compound	theory	predicted band gap Eg of the second layer [eV]
junction between GaAs1−xPx (x = 0.625) and GaAs1−xSbx (x = 0.4375), strained to GaAs (001)	ML-HSE06+SOC	0.86
In0.125Ga0.875As/Ge0.90625Sn0.09375 on GaAs(001)	ML-HSE06+SOC	0.377
junction between AlP1−xSbx (x = 0.8125) and In0.125Al0.1875Ga0.6875Sb, strained to AlAs (001)	ML-HSE06+SOC	0.546
junction between In0.0625Al0.6875Ga0.25N and In0.125Al0.125Ga0.75N, strained to GaN (0001)	ML-HSE06+SOC	2.94
junction between CdTe and AlSb, strained to InSb (001)	ML-HSE06+SOC	0.78
junction between In0.125Al0.6875Ga0.1875P and GaAs1−xPx (x = 0.5625), strained to In0.25Ga0.75P (001)	ML-HSE06+SOC	2.03
junction between In0.375Ga0.625As0.75P0.25 and AlAs1−xPx (x = 0.3125), strained to GaAs (110)	ML-HSE06+SOC	2.00
junction between AlxGa1−xSb (x = 0.6875) and InxAl1−xSb (x = 0.5), strained to In0.0625Al0.9375Sb (001)	ML-HSE06+SOC	1.05
junction between AlxGa1−xN (x = 0.5) and CdxZn1−xO (x = 0.25), strained to GaN (0001)	ML-HSE06+SOC	1.85
junction between ZnTe and AlAs1−xSbx (x = 0.8125), strained to ZnTe (001)	ML-HSE06+SOC	1.50
junction between MgS0.4375Se0.375Te0.1875 and HgO1−xTex (x = 0.125), strained to Ge (110)	ML-HSE06+SOC	0.86
junction between Cd0.4375Mg0.5625S0.8125Te0.1875 and InAs, strained to InP (001)	ML-HSE06+SOC	0.352
junction between InAs and In0.25Al0.75As0.625Sb0.375, strained to InAs (001)	ML-HSE06+SOC	1.30
junction between Si1−xGex (x = 0.90625) and GaAs1−xPx (x = 0.125), strained to Ge (110)	ML-HSE06+SOC	1.39
junction between Al0.1875Ga0.8125As0.4375P0.5625 and ZnxMg1−xS (x = 0.0625), strained to GaAs (001)	ML-HSE06+SOC	4.33
junction between GaAs1−xSbx (x = 0.5) and InxGa1−xAs (x = 0.25), strained to Ge (001)	ML-HSE06+SOC	0.94
InP0.8125Sb0.1875/In0.4375Al0.1875Ga0.375As0.875P0.125 on MgS0.75Te0.25(001)	ML-HSE06+SOC	1.10
junction between InxGa1−xP (x = 0.25) and HgxCd1−xS (x = 0.375), strained to Ge (110)	ML-HSE06+SOC	1.35
junction between GaAs1−xSbx (x = 0.6875) and InxAl1−xAs (x = 0.5), strained to GaAs (001)	ML-HSE06+SOC	1.51
junction between CdxMg1−xS (x = 0.25) and ZnxMg1−xS (x = 0.1875), strained to GaAs (001)	ML-HSE06+SOC	4.17
junction between MgxZn1−xO (x = 0.1875) and InxGa1−xN (x = 0.125), strained to In0.0625Al0.9375N (10−10)	ML-HSE06+SOC	2.55
junction between InxAl1−xN (x = 0.0625) and In0.0625Al0.1875Ga0.75N, strained to AlN (10−10)	ML-HSE06+SOC	3.45
junction between InxAl1−xAs (x = 0.8125) and In0.75Al0.25As0.9375P0.0625, strained to GaAs (110)	ML-HSE06+SOC	0.93
ZnO/Al0.875Ga0.125N on GaN(0001)	ML-HSE06+SOC	4.47